Properties predicted by machine learning for possibly hypothetical materials

[ML-r2SCAN+rVV10] film of I41/amd TiO2(101) on R-3m Th3N4(0001) (remark: this method failed a lab check): ideal work of separation = 1.5 J/m2
[ML-HSE06 hybrid DFT] CS2O3F2 (P3121): predicted E_gap = 5.1 eV
[ML-r2SCAN meta-GGA] Al9AgP4Se8 (P4/mcc): formation energy = -0.8 eV/atom
[ML-RPBE] ScC (scandium monocarbide) (Fm-3m), (100) surface plane: hydrogen adsorption energy calculated with the RPBE functional = -1.2 eV
[ML-evGW0] RbMgCl3 (rubidium magnesium trichloride) (Pnma): predicted E_gap = 8.6 eV
[ML-r2SCAN meta-GGA] Pt5Cu(131) slab (Cmmm): NH3 adsorption energy (r2SCAN) = -1.2 eV
[ML-r2SCAN meta-GGA] CoFeN2(001) slab (Amm2): work function Φ = 5.0 eV
[ML-HSE06 + spin-orbit coupling] GaAs/Al0.75Ga0.25As0.875P0.125 heterostructure, strained to GaP (001) (remark: this method failed a lab check): valence-band offset (first layer minus the second layer) = 0.5 eV